Estimated by a model fitted to DFT

estimated r2SCAN+rVV10 predicts that hexagonal V2AlC (10-10) on top of orthorhombic Ba2ZnBi2 (110) (remark: this method failed a lab check: work of separation) has a work of separation of 0.94 J/m².

estimated r2SCAN+rVV10 gives wurtzite CuI (10-10) on top of orthorhombic Ag2GeS3 (100) a work of separation of 0.32 J/m².

estimated r2SCAN+rVV10 gives C15 NdMg2 (110) on top of cubic Cs2TeCl6 (110) (remark: this method failed a lab check: work of separation) a work of separation of 2 J/m².

estimated r2SCAN+rVV10 predicts that Co(0001) on ReB2(11−20) (rhenium diboride structure) (remark: this method has passed no lab check, and failed one on pairs that react) has a work of separation of 4.61 J/m².

estimated r2SCAN+rVV10 gives rhombohedral Ti2O3 (0001) on top of tetragonal BaSe3 (100) (remark: this method failed a lab check: work of separation) a work of separation of 2.22 J/m².

estimated r2SCAN+rVV10 predicts that Fm-3m Au(111) on P21/m HfS3(001) (remark: this method failed a lab check: work of separation) has a work of separation of 0.54 J/m².

estimated r2SCAN+rVV10 gives cubic TiW (110) [bcc (110)] on top of CsCl-type TbZn (111) a work of separation of 3.12 J/m².

estimated r2SCAN+rVV10 gives CsCl-type LiTl (110) on top of orthorhombic Pd2B (010) a work of separation of 2.03 J/m².